Estimated by a model fitted to DFT

Calculations on a hexagonal ScTe (10-11)/cubic Al (100) stack with ML-r2SCAN+rVV10 yield a work of separation of 1.7 J/m². Calculations on the MgF2 (100)/Ce (001) interface with ML-r2SCAN+rVV10 (remark: this method failed a lab check: a work of adhesion's change between two substrates) yield a work of separation of 0.6 J/m². With ML-r2SCAN+rVV10, we obtain for Pnma Pt2Ge3(100) on I-42d MgGeP2(110) (remark: this method failed a lab check: work of separation) a work of separation of 1.7 J/m². With ML-r2SCAN+rVV10, we obtain for a cubic Al (111)/tetragonal GeO2 (100) stack (remark: this method failed a lab check: work of separation) a work of separation of 1.7 J/m². Calculations on F-43m YPtSb(100) on Pnma YF3(010) with ML-r2SCAN+rVV10 yield a work of separation of 0.6 J/m². With ML-r2SCAN+rVV10, we obtain for a cubic PtSn2 (111)/cubic GaAs (111)A stack (remark: this method failed a lab check: work of separation) a work of separation of 1.3 J/m². With ML-r2SCAN+rVV10, we obtain for a hexagonal KSnAs (10-10)/hexagonal LaSeF (10-10) stack a work of separation of 0.5 J/m². Calculations on an orthorhombic CrB4 (101)/cubic CsPbCl3 (100) stack with ML-r2SCAN+rVV10 (remark: this method failed a lab check: work of separation) yield a work of separation of 0.7 J/m². Calculations on a hexagonal Sr (10-10)/rhombohedral Y2C (10-14) stack with ML-r2SCAN+rVV10 yield a work of separation of 1 J/m². Calculations on the BaO-terminated BaSnO3 (001)/Ti (0001) interface with ML-r2SCAN+rVV10 (remark: this method failed a lab check: a work of adhesion's change between two substrates) yield a work of separation of 1.6 J/m². Calculations on a hexagonal Ti3SiC2 (0001)/hexagonal Ba4Ta2O9 (0001) stack with ML-r2SCAN+rVV10 (remark: this method failed a lab check: work of separation) yield a work of separation of 0.6 J/m². Calculations on C2/m CuNbO3(110) on P212121 BeO2H2(001) with ML-r2SCAN+rVV10 yield a work of separation of 1.4 J/m². With ML-r2SCAN+rVV10, we obtain for Fd-3m ZnCr2O4(111) on P63/mmc K3Sb(0001) a work of separation of 1.4 J/m². With ML-r2SCAN+rVV10, we obtain for an orthorhombic Ta5B6 (010)/cubic Pd13Te3 (100) stack a work of separation of 4.6 J/m². With ML-r2SCAN+rVV10, we obtain for a hexagonal ThIr5 (10-10)/tetragonal ZnCN2 (100) stack (remark: this method failed a lab check: work of separation) a work of separation of 1.8 J/m². Calculations on Fm-3m Mg2Si(110) on Fm-3m NaCl(110) with ML-r2SCAN+rVV10 yield a work of separation of 0.4 J/m². With ML-r2SCAN+rVV10, we obtain for a cubic NbN (100)/orthorhombic CuSbS2 (001) stack (remark: this method failed a lab check: work of separation) a work of separation of 1.2 J/m². With ML-r2SCAN+rVV10, we obtain for a hexagonal NbSe2 (0001)/orthorhombic Nb3B4 (101) stack a work of separation of 2 J/m². Calculations on an orthorhombic V2B3 (010)/cubic TaN (100) stack with ML-r2SCAN+rVV10 yield a work of separation of 6 J/m². Calculations on Fd-3m YIr2(100) on Pm-3n Nb3Au(111) with ML-r2SCAN+rVV10 yield a work of separation of 4.6 J/m². With ML-r2SCAN+rVV10, we obtain for a hexagonal Ti2AlN (10-10)/rhombohedral PtTe (0001) stack a work of separation of 1.1 J/m². With ML-r2SCAN+rVV10, we obtain for a rhombohedral B13C2 (01-12)/cubic FeCo (110) stack a work of separation of 4 J/m². Calculations on a monoclinic TaAs2 (20-1)/tetragonal Ti5Si4 (101) stack with ML-r2SCAN+rVV10 yield a work of separation of 2.7 J/m². Calculations on P63/mmc SrCuAs(10-10) on Fd-3m Si(110) with ML-r2SCAN+rVV10 yield a work of separation of 1.5 J/m². With ML-r2SCAN+rVV10, we obtain for Pm-3m TiRe(110) on Fd-3m MgCu2(111) a work of separation of 3.9 J/m². With ML-r2SCAN+rVV10, we obtain for a cubic Au (111)/orthorhombic LiB3O5 (100) stack (remark: this method failed a lab check: work of separation) a work of separation of 0.5 J/m². Calculations on a tetragonal MoO2 (101)/cubic ZnS (110) stack with ML-r2SCAN+rVV10 (remark: this method failed a lab check: work of separation) yield a work of separation of 0.7 J/m². With ML-r2SCAN+rVV10, we obtain for Bi(0001) on MoN(0001) (δ-MoN structure) (remark: this method has passed no lab check, and failed one on pairs that react) a work of separation of 0.8 J/m². With ML-r2SCAN+rVV10, we obtain for a monoclinic Ga2Se3 (010)/orthorhombic Sb2S3 (101) stack a work of separation of 0.3 J/m². With ML-r2SCAN+rVV10, we obtain for a cubic TiN (100)/orthorhombic TiGe2 (111) stack a work of separation of 1.1 J/m². Calculations on a trigonal BiPO4 (0001)/hexagonal MoTe2 (0001) stack with ML-r2SCAN+rVV10 yield a work of separation of 0.3 J/m². With ML-r2SCAN+rVV10, we obtain for Fm-3m Ir(100) on I41/amd YSi2(001) a work of separation of 6.7 J/m².